Values estimated by a neural network for materials that may not exist (not simulated directly):

Calculations on BaLuHO2 (P1, no. 1) with ML-DFT-r2SCAN yield a hole polaron mass of 5.6 m_e.
Calculations on RbNd2NbO6 (C2/m, no. 12) with ML-DFT-r2SCAN yield a hole polaron mass of 8.0 m_e.
Calculations on BaMg2BiAs (P3m1) with ML-r2SCAN+rVV10 and r2SCAN yield a hole polaron mass of 0.48 m_e.
With ML-DFT-r2SCAN, we obtain for AgInN2 (P6_3/mmc, no. 194) a hole polaron mass of 0.85 m_e.
Calculations on ordered MgTe0.2Se0.8 (I-4, no. 82) with ML-DFT-r2SCAN yield a hole polaron mass of 1.77 m_e.
With ML-DFT-r2SCAN, we obtain for GaIn2As3 (Cc, no. 9) a hole polaron mass of 0.309 m_e.
With ML-r2SCAN+rVV10 and r2SCAN, we obtain for YFe2Ag2Te3PSe4 (P-1, no. 2) a hole polaron mass of 1.62 m_e.
With ML-r2SCAN+rVV10 and r2SCAN, we obtain for Ca2Mg3ZnTe3S3 (Cc) a hole polaron mass of 1.10 m_e.